crystal, method, remark, interfacial cleavage energy [J m⁻²]
NiSi2 (111) covered by Pt (001), ML-r2SCAN+rVV10, this method failed a lab check, 4.41
Ti-terminated Ti3AlC2 (0001) covered by CuAu (101), ML-r2SCAN+rVV10, this method failed a lab check, 4.18
BiOCl (001) covered by Ca (001), ML-r2SCAN+rVV10, this method failed a lab check, 1.19
LiCl (110) covered by Ag (111), ML-r2SCAN+rVV10, this method failed a lab check, 0.45
Li3PO4 (110) covered by Pd (111), ML-r2SCAN+rVV10, this method failed a lab check, 0.66
Ta3N5 (011) covered by Ni (111), ML-r2SCAN+rVV10, this method failed a lab check, 2.05
SrMoO4 (112) covered by Mg (0001), ML-r2SCAN+rVV10, this method failed a lab check, 0.77
NiGe (111) covered by Cu3Au (111), ML-r2SCAN+rVV10, this method failed a lab check, 2.51
Ru-terminated RuSi (111) covered by V (110), ML-r2SCAN+rVV10, this method failed a lab check, 4.58
Rh(111) on Li3PO4(110) (lithiophosphate structure), ML-r2SCAN+rVV10, this method failed a lab check, 0.68
Ca-terminated CaTiO3 (010) covered by Pt (111), ML-r2SCAN+rVV10, this method failed a lab check, 1.17
BaSO4 (001) covered by Cd (0001), ML-r2SCAN+rVV10, this method failed a lab check, 0.33
SrF2 (110) covered by Cu (001), ML-r2SCAN+rVV10, this method failed a lab check, 0.49
B-terminated AlB2 (10−14) covered by K (110), ML-r2SCAN+rVV10, this method failed a lab check, 1.18
WSi2 (001) covered by Na (110), ML-r2SCAN+rVV10, this method failed a lab check, 1.49
La2SiO5 (100) covered by Ni (001), ML-r2SCAN+rVV10, this method failed a lab check, 1.38
AlN (11−20) covered by Au (001), ML-r2SCAN+rVV10, this method failed a lab check, 1.54
BeO (11−20) covered by Ir (111), ML-r2SCAN+rVV10, this method failed a lab check, 0.78
Ti-terminated Ti5Si3 (10−11) covered by Ag (001), ML-r2SCAN+rVV10, this method failed a lab check, 2.49
Zr-terminated Zr2SnC (0001) covered by Hf (0001), ML-r2SCAN+rVV10, this method failed a lab check, 3.91
YAlO3 (001) covered by Mo (110), ML-r2SCAN+rVV10, this method failed a lab check, 1.98
W2B (101) covered by Mo (110), ML-r2SCAN+rVV10, this method failed a lab check, 5.43
Nb2O5 (110) covered by Re (0001), ML-r2SCAN+rVV10, this method failed a lab check, 1.48
Ti-terminated TiB2 (0001) covered by Ag (111), ML-r2SCAN+rVV10, this method failed a lab check, 3.38
TiC (001) covered by Ru (0001), ML-r2SCAN+rVV10, this method failed a lab check, 3.80
Rh(111) on MoB(112) (α-MoB structure), ML-r2SCAN+rVV10, this method failed a lab check, 4.86
Ti-terminated Ti2GaC (0001) covered by Ir (111), ML-r2SCAN+rVV10, this method failed a lab check, 6.35
Si-terminated Mo3Si (110) covered by Pt (111), ML-r2SCAN+rVV10, this method failed a lab check, 4.34
C54-structured TiSi2 (111) covered by Cu (001), ML-r2SCAN+rVV10, this method failed a lab check, 2.86
CdF2 (110) covered by CuPd (110), ML-r2SCAN+rVV10, this method failed a lab check, 1.11
Ga(010) on PtCoO2(01−12) (delafossite structure), ML-r2SCAN+rVV10, this method failed a lab check, 2.12
WSi2 (110) covered by Fe (110), ML-r2SCAN+rVV10, this method failed a lab check, 4.59